Cd₈Ba₃ (Immm)
functional: ML-r2SCAN
states at the Fermi level: 0.67 per eV per atom

CrCoPt6 (P-6m2)
functional: ML-r2SCAN
states at the Fermi level: 1.2 per eV per atom

AlAg₂Mg₃Y₃ (P6̄2m)
functional: ML-r2SCAN
states at the Fermi level: 0.7 per eV per atom

In₂₁Sr₄Ba₂As₃ (Amm2)
functional: ML-r2SCAN
states at the Fermi level: 0.35 per eV per atom

InBiHo (P6̄2m)
functional: ML-r2SCAN
states at the Fermi level: 0.37 per eV per atom

ZrVGa (Pnma)
functional: ML-r2SCAN
states at the Fermi level: 0.45 per eV per atom

SrRh2Ge4 (Pnma)
functional: ML-r2SCAN
states at the Fermi level: 0.31 per eV per atom

InTi₃C (Cmcm)
functional: ML-r2SCAN
states at the Fermi level: 0.64 per eV per atom

GaTaC (Cmce)
functional: ML-r2SCAN
states at the Fermi level: 0.22 per eV per atom

GdTlSn6Pd8 (Pmm2)
functional: ML-r2SCAN
states at the Fermi level: 0.37 per eV per atom

Sn₄PtRhSr₂ (Amm2)
functional: ML-r2SCAN
states at the Fermi level: 0.38 per eV per atom

Nd₅La₅Ge₃Te₃ (P3)
functional: ML-r2SCAN
states at the Fermi level: 0.67 per eV per atom

Ir₃Ag₄Pd₂ (C2/m)
functional: ML-r2SCAN
states at the Fermi level: 0.61 per eV per atom

La₆F₅S (C2/m)
functional: ML-r2SCAN+rVV10
states at the Fermi level: 0.56 per eV per atom

Nb2Ni3Ag5Pd4Au2 (Immm)
functional: ML-r2SCAN
states at the Fermi level: 0.40 per eV per atom

La5YSe6 (C2/m)
functional: ML-r2SCAN+rVV10
states at the Fermi level: 0.59 per eV per atom

Ga₂Pb₂Ba₃ (Immm)
functional: ML-r2SCAN
states at the Fermi level: 0.38 per eV per atom

C₂Ti₄In₃N₃ (C2/c)
functional: ML-r2SCAN
states at the Fermi level: 0.34 per eV per atom

Fe8Ni5Pd3Pt4 (P4/mmm)
functional: ML-r2SCAN
states at the Fermi level: 0.61 per eV per atom

NiSmN (P6₃/mmc)
functional: ML-r2SCAN
states at the Fermi level: 0.38 per eV per atom

Ti5Cr4In (P4/mmm)
functional: ML-r2SCAN
states at the Fermi level: 0.8 per eV per atom

Sn₅Co₆Pt₃ (Immm)
functional: ML-r2SCAN
states at the Fermi level: 0.43 per eV per atom

Ni₈V₃Al₄Ca₃ (Pmma)
functional: ML-r2SCAN
states at the Fermi level: 0.62 per eV per atom

Pt₈Mo₄In₄Ti₂Zr₃Tb₆ (P4mm)
functional: ML-r2SCAN
states at the Fermi level: 0.49 per eV per atom